Neither calculated nor measured, every value below is a machine-learned model's estimate of what the named method would find. Some random noise has been added.

Result for Ga at a site normally held by Ge in the first coordination shell of a single Sr atom replacing Ge in SiGe, ordered as zinc blende (the real alloy is random), ML-estimated HSE06 level, pair dissociation energy (energy needed to split the neutral pair into isolated neutral defects): 0.6 eV.
The interstitial detachment energy (cost of moving the added interstitial far from the cluster, all species neutral) that ML-estimated HSE06 assigns to an interstitial Pd atom bound to the Te4V cluster in germanium is 1.09 eV.
At the ML-estimated HSE06 level, the pairing energy (isolated neutral defects minus neutral pair, positive if bound) for Cr at an interstitial site and an extra C atom between lattice sites on neighbouring sites in germanium is 2.1 eV.
The ML-estimated HSE06 prediction for the binding energy (separated minus paired, all defects neutral) of Pd on the Si sublattice paired with As occupying one Si site at nearest-neighbour distance in SiGe is 1.49 eV.
For a vacant site bordered by two In and two Sb in substitutional positions in Si (remark: all defects neutral), the total cluster binding energy expected from ML-estimated HSE06 is 6.5 eV.
The binding energy (separated minus paired, all defects neutral) for a single Be atom replacing Ge immediately neighbouring an extra Ni atom between lattice sites in SiGe, ordered as zinc blende (the real alloy is random), according to ML-estimated HSE06, is about 1.7 eV.
In the ML-estimated HSE06 description of the Ga_Ge substitutional defect and one Ag atom in an interstitial position on neighbouring sites in Ge, the neutral-pair binding energy (positive when the pair is more stable than its separate neutral parts) is about 1.0 eV.
Turning to a defect pair in SiGe with one Ni atom in an interstitial position next to Sn substituting for Ge, the ML-estimated HSE06 pair binding energy (neutral charge states, negative if unbound) amounts to 0.0 eV.
In the ML-estimated HSE06 description of a single Al atom replacing Si as a nearest neighbour of the Pt_Ge substitutional defect in SiGe, ordered as zinc blende (the real alloy is random) (remark: all defects neutral), the defect-defect binding energy is 0.8 eV.
With exchange and correlation described by ML-estimated HSE06, the interstitial trapping energy for a vacancy decorated with three Bi on adjacent substitutional sites in Ge after capturing a single vanadium interstitial (remark: all defects neutral) is 1.4 eV.
At the ML-estimated HSE06 level, the neutral-pair binding energy (positive when the pair is more stable than its separate neutral parts) for a single Ru atom replacing Si paired with an empty Ge lattice site at nearest-neighbour distance in SiGe, ordered as zinc blende (the real alloy is random) is about 2.43 eV.
The ML-estimated HSE06 binding energy for a single Ru interstitial next to Zn occupying one Ge site in Ge (remark: all defects neutral) is 1.79 eV.
ML-estimated HSE06 | a single Ba atom replacing Si and substitutional Hf on the Ge site side by side in SiGe (F-43m) | binding energy (separated minus paired, all defects neutral) | 2.3 eV
For the defect in Si made by adding the Na interstitial to a vacancy decorated with three Zn on adjacent substitutional sites, the ML-estimated HSE06 trapping energy (energy released when the neutral cluster binds one more neutral interstitial) is about 2.9 eV.
